formula & symmetry & theory & real part of the dielectric constant at a wavelength of 633 nm \\
\hline
Ni2FeMnZr2 & #62 & ML-r2SCAN meta-GGA & -1.1 \\
Ni12Sc2Si7 & #147 & ML-r2SCAN meta-GGA & -2.0 \\
Au3Pt6Pd3La16Sr8 & #156 & ML-r²SCAN+rVV10 & -6.6 \\
Ir2In9 & P2/m & ML-r2SCAN meta-GGA & -0.8 \\
Mn11CoY & #12 & ML-r2SCAN meta-GGA & 2.4 \\
Ir2CoScB2 & #65 & ML-r2SCAN meta-GGA & 5.4 \\
SrAg9Bi2 & R-3m & ML-r2SCAN meta-GGA & -11.3 \\
Zn2La3Ni2 & #2 & ML-r2SCAN meta-GGA & -5.2 \\
CaHf5Ru6 & Immm & ML-r2SCAN meta-GGA & 4.6 \\
Al5Pd6Zr & #65 & ML-r2SCAN meta-GGA & -3.6 \\
La2Au4Ga3Ge & P-4m2 & ML-r2SCAN meta-GGA & -4.6 \\
Rh2NiSc & Fm-3m & ML-r2SCAN meta-GGA & -7.6 \\
W3Pt32Ni16Sc6 & #123 & ML-r2SCAN meta-GGA & -3.2 \\
Zr5SMg4 & #123 & ML-r2SCAN meta-GGA & -1.6 \\
CaGe6Mg6 & #71 & ML-r2SCAN meta-GGA & 0.4 \\
SeZr3Bi4 & #59 & ML-r²SCAN+rVV10 & 5.9 \\
RuMn2O & #71 & ML-r2SCAN meta-GGA & 3.3 \\
PdCu3La3 & #63 & ML-r2SCAN meta-GGA & -8.9 \\
Pd12Sc3Ca & #123 & ML-r2SCAN meta-GGA & 17.4 \\
Sb5Zr5S2 & C2/m & ML-r²SCAN+rVV10 & 7.5 \\
Au8V3 & #12 & ML-r2SCAN meta-GGA & 2.0 \\
TiAl8C7 & R-3m & ML-r2SCAN meta-GGA & 8.3 \\
RhLaSb2 & #65 & ML-r²SCAN+rVV10 & 3.7 \\
Zn12Pr & #139 & ML-r2SCAN meta-GGA & -2.9 \\